Predictions of a model fitted to DFT for materials that may not exist (not first-principles results).

Cu2ZrO5(10-1) surface (C2/m) was studied in ML-r2SCAN+U, where its specific surface energy equals 0.52 J/m². MgRhGe(101) surface (Pnma) was studied in ML-r2SCAN, where its specific surface energy equals 1.15 J/m². Within ML-r2SCAN, Ti6Ge2N9(0001) surface (P-3m1) is found to have a specific surface energy of 0.04 J/m². K2Cd(SeO3)2(01-15) surface (R-3m) was studied in ML-r2SCAN+rVV10, where its specific surface energy equals 0.48 J/m².